Estimated by a model fitted to DFT

According to ML-predicted HSE06, Mg on B's site next to a vacancy of N in hexagonal BN has a pair binding energy (Mg_B(-1) + v_N(0) → Mg_B–v_N(-1)) of 3.5 eV.
According to surrogate HSE06, calcium at a silicon site paired with zinc on the silicon site in diamond cubic Si in Fd-3m has a pair binding energy (Ca_Si(0) + Zn_Si(-1) → Ca_Si–Zn_Si(-1)) of 1.8 eV.
At the ML-predicted HSE06 level, a single K interstitial in the first coordination shell of substitutional Ca on the Ti site in tetragonal SrTiO3 shows a binding energy of the complex formed via Ca_Ti(-2) + K_i(+1) → Ca_Ti–K_i(-1) of 0.11 eV.
According to surrogate HSE06, substitutional rhenium on the aluminum sublattice paired with a N_i interstitial in α-Al2O3 has a neutral-state association energy of 2.76 eV.
According to ML-predicted HSE06, the As_O-V_Sc pair in cubic Sc2O3 in Ia-3 has a defect-pair binding energy for As_O(-1) + v_Sc(-3) → As_O–v_Sc(-4) of 0.08 eV.
At the ML-estimated HSE06 level, molybdenum in place of one gallium atom beside lanthanum on the gallium site in beta-Ga2O3 in C2/m shows a binding energy for La_Ga(0) + Mo_Ga(+2) → La_Ga–Mo_Ga(+2) of 0.09 eV.
According to ML-HSE06, Li on Ga's site next to interstitial O in wurtzite GaN has a binding energy (positive if they attract) (Li_Ga(-1) + O_i(0) → Li_Ga–O_i(-1)) of 1.49 eV.
According to ML-HSE06, the 1NN complex of a single Nb atom replacing Hf with the Ge_Si substitutional defect in hafnon, HfSiO4 has an equilibrium binding energy at the conduction band's bottom of -0.6 eV.
At the ML-HSE06 level, an extra C atom between lattice sites and the Li_i defect on neighbouring sites in HfZrO4 in Pc (an ordered alloy) shows a complex binding energy for total charge +5 of -0.27 eV.
According to ML-estimated HSE06, the Pt_C-H_i pair in diamond (C) has a complex binding energy for total charge 0 of 2.04 eV.
At the ML-HSE06 level, a complex of one Ti atom in place of a host Si atom and S occupying one Si site at nearest-neighbour separation in 4H-SiC shows a binding energy, neutral complex from neutral partners of 0.53 eV.
According to ML-HSE06, a nearest-neighbor pair of a Mn_i interstitial and a Zr_Si substitution in β-Si3N4 has an energy gain upon Zr_Si(-2) + Mn_i(-1) → Zr_Si–Mn_i(-3) of 0.37 eV.